Every entry in this file is a machine-learned estimate of what the listed functional would return, not a calculated or measured result. Some random noise has been added.

If you need the segregation energy (dopant energy at the best interface site minus that inside the semiconductor) for Cr at an interstitial site at the interface between amorphous Sc2O3 and Si3Ge(001) (remark: an idealized interface; a learned potential made the glass), surrogate r2SCAN gives about -0.27 eV.
The surrogate r2SCAN result for the segregation energy (best interface site versus semiconductor bulk, negative values favour pile-up) of the amorphous Sn0.6Zn0.4O1.6/Si(001) interface with Se at a site normally held by Si (remark: an idealized interface; a learned potential made the glass) is -1.9 eV.
Surrogate r2SCAN predicts the segregation energy (negative when the best interface site is more stable than a site inside the semiconductor) for one Ag atom in an interstitial position at an interface site in the ZrSi2/Ge(001) stack (remark: an idealized interface) to be -1.76 eV.
For a system consisting of an interstitial Fe atom at the junction of TiPt8 and Si(110) (remark: an idealized interface), the surrogate r2SCAN segregation energy (final minus initial energy as the dopant leaves the semiconductor interior for the best interface site) is -1.78 eV.
